Rough figures, taken from calculations and perturbed at random

## monoclinic HfO2 (P21/c), first-neighbour pair formed by the W-on-Hf substitution and one H atom in an interstitial position
approximate HSE06 results
remark: some electrons of W_Hf–H_i(-3) may be the host's own
pair binding energy (W_Hf(-1) + H_i(-1) + e⁻ → W_Hf–H_i(-3)): 0.38 eV